Q: What does ML-hybrid DFT (HSE06) give for the (010) surface of Cs4Ag2SbP [Amm2] (from the bulk band edges)?
A: The VBM depth below vacuum is 2.20 eV.

Task: estimate the ML-r2SCAN+rVV10 result for In5LiTe8 (101) [#111] (from the bulk band edges).
Answer: VBM depth below vacuum 5.60 eV

Q: What does ML-hybrid DFT (HSE06) give for SrSi2O5 (210) [#62] (from the bulk band edges)?
A: The VBM depth below vacuum is 8.46 eV.

Q: What does ML-DFT (r2SCAN) give for the (11-20) surface of Mg2BeO3 [P61] (from the bulk band edges)?
A: The VBM depth below vacuum is 5.78 eV.

Task: estimate the ML-DFT (r2SCAN) result for Sm3Te2AsS (111) [#85] (from the bulk band edges) (remark: 4f levels left out).
Answer: VBM depth below vacuum 4.71 eV

Task: estimate the ML-hybrid DFT (HSE06) result for RbYTeO3Cl2 (21-1) [#2] (from the bulk band edges).
Answer: VBM depth below vacuum 7.65 eV

Q: What does ML-hybrid DFT (HSE06) give for CrCoS3 (100) [#11] (from the bulk band edges)?
A: The VBM depth below vacuum is 6.38 eV.

Q: What does ML-DFT (r2SCAN) give for Ag31CuS8O32Te8 (2-1-13) [#146] (from the bulk band edges)?
A: The VBM depth below vacuum is 5.58 eV.

Q: What does ML-DFT (r2SCAN) give for Pd2RaS4 (100) [#11] (from the bulk band edges)?
A: The VBM depth below vacuum is 5.11 eV.

Task: estimate the ML-DFT (r2SCAN) result for Pr2Cs4Se3S4 (21-1) [#3] (from the bulk band edges) (remark: 4f levels left out).
Answer: VBM depth below vacuum 3.84 eV

Q: What does ML-DFT (r2SCAN) give for CrVO4-type VInO4 (100) (from the bulk band edges)?
A: The VBM depth below vacuum is 8.59 eV.

Q: What does ML-r2SCAN+rVV10 give for Ta2Tl4S11 (110) [#2] (from the bulk band edges)?
A: The VBM depth below vacuum is 5.13 eV.

Q: What does ML-DFT (r2SCAN) give for K3PO4 (11-1) [#15] (from the bulk band edges)?
A: The VBM depth below vacuum is 4.18 eV.

Task: estimate the ML-r2SCAN+rVV10 result for LaP (10-10) [#186] (from the bulk band edges).
Answer: VBM depth below vacuum 3.83 eV

Task: estimate the ML-hybrid DFT (HSE06) result for CuGa2Ti3KO8 (001) [#88] (from the bulk band edges).
Answer: VBM depth below vacuum 4.05 eV

Q: What does ML-hybrid DFT (HSE06) give for the (001) surface of RaMoOF4 [Pbcm] (from the bulk band edges)?
A: The VBM depth below vacuum is 5.56 eV.

Q: What does ML-DFT (r2SCAN) give for Ce2N2Te (101) [#139] (from the bulk band edges)?
A: The VBM depth below vacuum is 4.10 eV.

Task: estimate the ML-DFT (r2SCAN) result for BaGeO2 (001) [#62] (from the bulk band edges).
Answer: VBM depth below vacuum 4.27 eV

Task: estimate the ML-hybrid DFT (HSE06) result for C14H20O2 (110) [#1] (from the bulk band edges).
Answer: VBM depth below vacuum 6.11 eV

Q: What does ML-hybrid DFT (HSE06) give for the (010) surface of Cu2MnSiTe4 [Pmn21] (from the bulk band edges)?
A: The VBM depth below vacuum is 5.22 eV.

Q: What does ML-r2SCAN+U give for CrCs2F5 (001) [#62] (from the bulk band edges)?
A: The VBM depth below vacuum is 4.79 eV.

Q: What does ML-r2SCAN+U give for CuFeO5P (012) [#62] (from the bulk band edges)?
A: The VBM depth below vacuum is 7.26 eV.

Q: What does ML-hybrid DFT (HSE06) give for Mg2BaAs2 (112) [#139] (from the bulk band edges)?
A: The VBM depth below vacuum is 4.16 eV.

Task: estimate the ML-r2SCAN+rVV10 result for Ga3AgAs2Te2 (112) [#115] (from the bulk band edges).
Answer: VBM depth below vacuum 4.83 eV

Q: What does ML-hybrid DFT (HSE06) give for Zn5Te4Se (11-20) [#156] (from the bulk band edges)?
A: The VBM depth below vacuum is 5.45 eV.

Task: estimate the ML-hybrid DFT (HSE06) result for Na3SbSe4 (10-1) [#13] (from the bulk band edges).
Answer: VBM depth below vacuum 5.48 eV

Q: What does ML-DFT (r2SCAN) give for Cu2BaO3 (001) [#65] (from the bulk band edges)?
A: The VBM depth below vacuum is 1.85 eV.

Task: estimate the ML-r2SCAN+U result for V2ZnO6 (001) [#12] (from the bulk band edges).
Answer: VBM depth below vacuum 7.19 eV

Task: estimate the ML-r2SCAN+rVV10 result for Ag4Cu2P3Se9 (011) [#14] (from the bulk band edges).
Answer: VBM depth below vacuum 5.25 eV

Q: What does ML-hybrid DFT (HSE06) give for the (100) surface of CaEu2(CN2)Br3 [Fd-3m] (from the bulk band edges)?
A: The VBM depth below vacuum is 4.17 eV.

Task: estimate the ML-DFT (r2SCAN) result for the (211) surface of Rb3FeF6 [Fm-3m] (from the bulk band edges).
Answer: VBM depth below vacuum 6.04 eV

Task: estimate the ML-DFT (r2SCAN) result for MgKP (001) [#129] (from the bulk band edges).
Answer: VBM depth below vacuum 1.97 eV